| Crystal | Space group | Functional | Average imaginary part of the interband relative permittivity (800–2500 nm) |
|---|---|---|---|
| Nb2Se9Au | P4/mmm | ML-r2SCAN meta-GGA | 14.9 |